Machine-learning estimates, not calculations

{"formula": "cubic Nb3Sn(100)/tetragonal ZrSiSe(001) interface", "xc": "ML-predicted r2SCAN+rVV10", "separation work [J/m^2]": 1.74}
{"formula": "C2/c LaNbO4(110) on P-3m1 Nd2O3(0001)", "xc": "ML-predicted r2SCAN+rVV10", "separation work [J/m^2]": 1.2}
{"formula": "RuAl(110) on Zr-ended SrZrO3(010) (orthorhombic perovskite structure)", "xc": "ML-predicted r2SCAN+rVV10", "remark": "this method failed a lab check: a work of adhesion's change between two substrates", "ideal work of separation (W_sep) [J/m^2]": 1.56}
{"formula": "Cmc21 BaMgF4(010) on I-43d Sc4C3(110)", "xc": "ML-predicted r2SCAN+rVV10", "separation work [J/m^2]": 1.22}
{"formula": "tetragonal Zr3Ge(100)/hexagonal LaCu2(10-11) interface", "xc": "ML-predicted r2SCAN+rVV10", "separation work [J/m^2]": 2.53}
{"formula": "tetragonal Sn(101)/monoclinic MgV2O6(001) interface", "xc": "ML-predicted r2SCAN+rVV10", "remark": "this method failed a lab check: work of separation", "separation work [J/m^2]": 0.42}
{"formula": "hexagonal YSi2(10-11)/tetragonal Ir3Si(110) interface", "xc": "ML-predicted r2SCAN+rVV10", "separation work [J/m^2]": 4.97}
{"formula": "Be(0001) deposited on berlinite-type AlPO4(10−12)", "xc": "ML-predicted r2SCAN+rVV10", "remark": "this method failed a lab check: a work of adhesion's change between two substrates", "ideal work of separation (W_sep) [J/m^2]": 0.53}
{"formula": "P-62m Pd2Si(0001) on I-42d CuGaSe2(101)", "xc": "ML-predicted r2SCAN+rVV10", "remark": "this method failed a lab check: work of separation", "separation work [J/m^2]": 1.32}
{"formula": "cubic PdAs2(100)/cubic CdS(110) interface", "xc": "ML-predicted r2SCAN+rVV10", "remark": "this method failed a lab check: work of separation", "separation work [J/m^2]": 0.84}
{"formula": "hexagonal Hf3Al3C5(0001)/rhombohedral LiCoO2(10-14) interface", "xc": "ML-predicted r2SCAN+rVV10", "remark": "this method failed a lab check: work of separation", "separation work [J/m^2]": 3.29}
{"formula": "cubic YIr2(100)/cubic FeRh(110) interface", "xc": "ML-predicted r2SCAN+rVV10", "separation work [J/m^2]": 3.94}
{"formula": "R-3c NdAlO3(01-12) on Fm-3m MgSe(100)", "xc": "ML-predicted r2SCAN+rVV10", "separation work [J/m^2]": 1.06}
{"formula": "cubic Ag(100)/cubic CdS(110) interface", "xc": "ML-predicted r2SCAN+rVV10", "remark": "this method failed a lab check: work of separation", "separation work [J/m^2]": 0.95}
{"formula": "cubic Pt(100)/hexagonal Pr(0001) interface", "xc": "ML-predicted r2SCAN+rVV10", "separation work [J/m^2]": 4.67}
{"formula": "cubic LaP(100)/monoclinic BaBiO3(111) interface", "xc": "ML-predicted r2SCAN+rVV10", "separation work [J/m^2]": 1.61}